Properties predicted by machine learning for materials that may not exist (not calculations):

In0.5Al0.3125Ga0.1875As/GaAs, pseudomorphic on InP(001) | ML-HSE06 + spin-orbit coupling (remark: this method failed a lab check) | conduction-band edge of GaAs above that of In0.5Al0.3125Ga0.1875As: -0.1 eV
In0.5Al0.125Ga0.375As/GaP on GaAs0.1875P0.8125(001) | ML-HSE06 + spin-orbit coupling (remark: this method failed a lab check) | conduction-band edge of GaP above that of In0.5Al0.125Ga0.375As: 0.4 eV
In0.0625Al0.9375As0.8125P0.1875/AlxGa1−xP (x = 0.0625), pseudomorphic on AlP0.875Sb0.125(001) | ML-HSE06 + spin-orbit coupling (remark: this method failed a lab check) | conduction-band edge of Al0.0625Ga0.9375P above that of In0.0625Al0.9375As0.8125P0.1875: 0.2 eV
ZnS1−xSex (x = 0.75)/InxGa1−xP (x = 0.375), pseudomorphic on GaAs(110) | ML-HSE06 + spin-orbit coupling (remark: this method failed a lab check) | conduction-band edge of In0.375Ga0.625P above that of ZnS0.25Se0.75: 0.1 eV
MgTe/InxAl1−xAs (x = 0.6875), pseudomorphic on InP(001) | ML-HSE06 + spin-orbit coupling (remark: this method failed a lab check) | conduction-band edge of In0.6875Al0.3125As above that of MgTe: -1.0 eV
In0.125Al0.875As0.4375P0.5625/InxGa1−xAs (x = 0.1875), pseudomorphic on In0.6875Ga0.3125As(001) | ML-HSE06 + spin-orbit coupling (remark: this method failed a lab check) | conduction-band edge of In0.1875Ga0.8125As above that of In0.125Al0.875As0.4375P0.5625: -0.4 eV
InxGa1−xAs (x = 0.9375)/In0.125Ga0.875As0.875P0.125, pseudomorphic on GaAs0.8125P0.1875(001) | ML-HSE06 + spin-orbit coupling (remark: this method failed a lab check) | conduction-band edge of In0.125Ga0.875As0.875P0.125 above that of In0.9375Ga0.0625As: 0.5 eV
InxGa1−xAs (x = 0.5)/In0.8125Al0.125Ga0.0625As0.0625P0.9375, pseudomorphic on InP(001) | ML-HSE06 + spin-orbit coupling (remark: this method failed a lab check) | conduction-band edge of In0.8125Al0.125Ga0.0625As0.0625P0.9375 above that of In0.5Ga0.5As: 0.4 eV
AlSb/InxGa1−xAs (x = 0.9375), pseudomorphic on GaSb(001) | ML-HSE06 + spin-orbit coupling (remark: this method failed a lab check) | conduction-band edge of In0.9375Ga0.0625As above that of AlSb: -1.4 eV
GaAs1−xPx (x = 0.5)/In0.1875Ga0.8125As0.0625P0.9375, pseudomorphic on GaAs(001) | ML-HSE06 + spin-orbit coupling (remark: this method failed a lab check) | conduction-band edge of In0.1875Ga0.8125As0.0625P0.9375 above that of GaAs0.5P0.5: 0.0 eV
In0.875Al0.125Sb/Hg0.125Cd0.875Te on In0.5Ga0.5Sb(110) | ML-HSE06 + spin-orbit coupling (remark: this method failed a lab check) | conduction-band edge of Hg0.125Cd0.875Te above that of In0.875Al0.125Sb: 0.1 eV
InxGa1−xAs (x = 0.1875)/In0.125Al0.75Ga0.125As0.875P0.125, pseudomorphic on GaAs(001) | ML-HSE06 + spin-orbit coupling (remark: this method failed a lab check) | conduction-band edge of In0.125Al0.75Ga0.125As0.875P0.125 above that of In0.1875Ga0.8125As: 0.4 eV
AlAs/AlAs0.5625P0.4375 on GaP0.875Sb0.125(110) | ML-HSE06 + spin-orbit coupling (remark: this method failed a lab check) | conduction-band edge of AlAs0.5625P0.4375 above that of AlAs: 0.0 eV
In0.9375Al0.0625As0.9375Sb0.0625/InxAl1−xSb (x = 0.25), pseudomorphic on GaAs0.1875Sb0.8125(001) | ML-HSE06 + spin-orbit coupling (remark: this method failed a lab check) | conduction-band edge of In0.25Al0.75Sb above that of In0.9375Al0.0625As0.9375Sb0.0625: 1.2 eV
InxAl1−xP (x = 0.875)/ZnxCd1−xS (x = 0.1875), pseudomorphic on AlP0.3125Sb0.6875(001) | ML-HSE06 + spin-orbit coupling (remark: this method failed a lab check) | conduction-band edge of Zn0.1875Cd0.8125S above that of In0.875Al0.125P: -0.2 eV
AlAs1−xPx (x = 0.625)/AlAs1−xPx (x = 0.4375), pseudomorphic on Ge(110) | ML-HSE06 + spin-orbit coupling (remark: this method failed a lab check) | conduction-band edge of AlAs0.5625P0.4375 above that of AlAs0.375P0.625: 0.1 eV
In0.625Ga0.375As0.5P0.5/Zn0.375Mg0.625Se0.875Te0.125, pseudomorphic on GaAs(001) | ML-HSE06 + spin-orbit coupling (remark: this method failed a lab check) | conduction-band edge of Zn0.375Mg0.625Se0.875Te0.125 above that of In0.625Ga0.375As0.5P0.5: 0.6 eV
ZnxCd1−xSe (x = 0.25)/InxGa1−xSb (x = 0.1875), pseudomorphic on InP(110) | ML-HSE06 + spin-orbit coupling (remark: this method failed a lab check) | conduction-band edge of In0.1875Ga0.8125Sb above that of Zn0.25Cd0.75Se: 0.5 eV
Al0.375Ga0.625As0.75P0.25/AlP on GaAs(001) | ML-HSE06 + spin-orbit coupling (remark: this method failed a lab check) | conduction-band edge of AlP above that of Al0.375Ga0.625As0.75P0.25: -0.6 eV
InxGa1−xN (x = 0.0625)/AlxGa1−xN (x = 0.125), pseudomorphic on Al0.4375Ga0.5625N(0001) | ML-HSE06 + spin-orbit coupling (remark: this method failed a lab check) | conduction-band edge of Al0.125Ga0.875N above that of In0.0625Ga0.9375N: 0.3 eV
Al0.25Ga0.75As0.875Sb0.125/InxGa1−xP (x = 0.3125), pseudomorphic on Ge(110) | ML-HSE06 + spin-orbit coupling (remark: this method failed a lab check) | conduction-band edge of In0.3125Ga0.6875P above that of Al0.25Ga0.75As0.875Sb0.125: 0.0 eV
In0.3125Al0.6875As0.1875P0.8125/Al0.5625Ga0.4375As on GaAs(001) | ML-HSE06 + spin-orbit coupling (remark: this method failed a lab check) | conduction-band edge of Al0.5625Ga0.4375As above that of In0.3125Al0.6875As0.1875P0.8125: 0.3 eV
InAs/InxAl1−xSb (x = 0.0625), pseudomorphic on Al0.3125Ga0.6875Sb(001) | ML-HSE06 + spin-orbit coupling (remark: this method failed a lab check) | conduction-band edge of In0.0625Al0.9375Sb above that of InAs: 1.4 eV
InxGa1−xAs (x = 0.125)/AlAs, pseudomorphic on AlAs0.625P0.375(110) | ML-HSE06 + spin-orbit coupling (remark: this method failed a lab check) | conduction-band edge of AlAs above that of In0.125Ga0.875As: 0.0 eV